A fitted model's guesses for possibly hypothetical materials:

ML-r2SCAN+rVV10 with HSE06 band edges run on ML MoS2/Ni(100) (remark: this method failed a lab check) finished: Schottky barrier Φ_n = 0.82 eV
ML-r2SCAN+rVV10 with HSE06 band edges run on ML Sb2Te3/Pb(111) (remark: this method failed a lab check) finished: Schottky barrier Φ_n = -0.25 eV
ML-r2SCAN+rVV10 with HSE06 band edges run on monolayer phosphorene on ZrSiSe (remark: this method failed a lab check) finished: Schottky barrier Φ_n = 0.95 eV
ML-r2SCAN+rVV10 with HSE06 band edges run on ML WSi2N4/TiC(100) (remark: this method failed a lab check) finished: Schottky barrier Φ_n = 1.39 eV
ML-r2SCAN+rVV10 with HSE06 band edges run on ML Bi2Te3/TiS2 (remark: this method failed a lab check) finished: Schottky barrier Φ_n = 0.45 eV
ML-r2SCAN+rVV10 with HSE06 band edges run on ML ZrS2/Co(0001) (remark: this method failed a lab check) finished: Schottky barrier Φ_n = 0.41 eV
ML-r2SCAN+rVV10 with HSE06 band edges run on ML BiOBr/PtTe2 (remark: this method failed a lab check) finished: Schottky barrier Φ_n = -0.28 eV
ML-r2SCAN+rVV10 with HSE06 band edges run on monolayer SnO on Td-MoTe2 (remark: this method failed a lab check) finished: Schottky barrier Φ_n = 2.51 eV